{"formula": "AgPaH2Cl8", "sg": "P-1, no. 2", "xc": "ML-r2SCAN+rVV10", "CBM effective mass [mₑ]": 24.6}
{"formula": "P4/nmm LaCuOS(001) on P63/mmc MoSe2(0001)", "xc": "ML-r2SCAN+rVV10 with HSE06 band edges", "barrier height for holes going from LaCuOS to MoSe2 [eV]": 0.53}
{"formula": "a-Hf0.58Al0.37Ga0.05O1.79", "xc": "ML-r2SCAN+rVV10", "remark": "a learned potential made the glass", "material density [g/cm³]": 7.43}
{"formula": "CeYbSe3", "sg": "Cmcm", "case": "(131) surface", "xc": "ML-r2SCAN+rVV10", "WF [eV]": 4.96}
{"formula": "thallium cadmium fluoride (TlCd2F5)", "sg": "Pm, no. 6", "xc": "ML-r2SCAN and HSE06", "ε∞": 2.82}
{"formula": "AgIrSiS4", "sg": "Imma", "xc": "ML-r2SCAN meta-GGA", "CBM effective mass [mₑ]": 0.47}
{"formula": "TaP4S8F", "sg": "P4mm, no. 99", "xc": "ML-HSE06 hybrid DFT", "ε∞": 4.53}
{"formula": "Y6Ti17O43", "sg": "F-43m", "xc": "ML-HSE06 hybrid DFT", "estimated energy gap [eV]": 3.99}
{"formula": "potassium thallium aluminum fluoride (K2TlAl3F12)", "sg": "R-3m, no. 166", "xc": "ML-r2SCAN meta-GGA", "electronic part of the relative permittivity at the r²SCAN level": 2.15}
{"formula": "Co(0001)–TaSi2(10−11) (C40 type) interface", "xc": "ML-r2SCAN+rVV10", "remark": "this method failed a lab check", "work of separation W_sep [J/m2]": 3.93}
{"formula": "SrCaCd2O4", "sg": "Cmmm", "case": "interstitial O", "xc": "an ML model of the study of a defect (r2SCAN, against HSE06's band edges)", "remark": "further charges may be stable", "energy of formation of the defect with the Fermi energy at the gap centre, in the growth limit that favours it [eV]": 2.05}
{"formula": "Ni-Zn-Al compound NiZn2Al", "sg": "P3m1, no. 156", "case": "nickel hopping between interstitial positions, path: the easiest", "xc": "ML-r2SCAN on a learned potential's paths", "migration barrier [eV]": 0.65}
{"formula": "Y5Si3B", "sg": "P63/mcm, no. 193", "xc": "ML-r2SCAN meta-GGA", "shear modulus G [GPa]": 51}
{"formula": "a-As28Se35Si37", "xc": "ML-r2SCAN meta-GGA", "remark": "a learned potential made the glass", "low-frequency dielectric constant": 9.0}
{"formula": "junction between β-Al0.25Ga1.75O3 and β-Al0.75In0.5Ga0.75O3, coherently strained to (010)-oriented β-Al0.5In0.5GaO3", "xc": "an ML model of a dielectric-dependent hybrid + spin-orbit coupling", "remark": "this method failed a lab check", "barrier height for holes going from β-Al0.25Ga1.75O3 to β-Al0.75In0.5Ga0.75O3 [eV]": 0.05}
{"formula": "NpPuO5", "sg": "C2/c", "xc": "ML-r2SCAN meta-GGA", "ΔHf [eV per atom]": -3.16}
{"formula": "Mn6CuAg2Te4S8", "sg": "Fd-3m, no. 227", "xc": "ML-r2SCAN meta-GGA", "plasma energy ħω_p [eV]": 2.09}
{"formula": "Sr-In-Ga-Ni compound Sr2In9Ga2Ni4", "sg": "Amm2, no. 38", "xc": "ML-DFT (PBEsol)", "estimated energy gap [eV]": 0.00}
{"formula": "CdAl4Sb4Se", "sg": "R3m, no. 160", "xc": "ML-r2SCAN and r2SCAN+rVV10", "static k value": 11.2}
{"formula": "Cmcm Ta3N5(110) on P63/mmc V2AlC(0001)", "xc": "ML-r2SCAN+rVV10", "remark": "this method failed a lab check", "work of separation W_sep [J/m2]": 3.64}
{"formula": "La4NiSb5", "sg": "Cmcm", "xc": "ML-r2SCAN meta-GGA", "bulk elastic modulus [GPa]": 61}
{"formula": "SrTl4Sn3", "sg": "P4/mmm", "xc": "ML-r2SCAN meta-GGA", "plasma energy ħω_p [eV]": 5.31}
{"formula": "Tl(0001)/1L-ZrSe2 junction", "xc": "ML-r2SCAN+rVV10 with HSE06 band edges", "remark": "this method failed a lab check", "barrier height ΦBn [eV]": 0.21}
{"formula": "(101)-oriented InBN2 surface", "sg": "I-42d, no. 122", "case": "from the bulk band edges", "xc": "ML-HSE06 hybrid DFT", "VBM depth below vacuum [eV]": 5.36}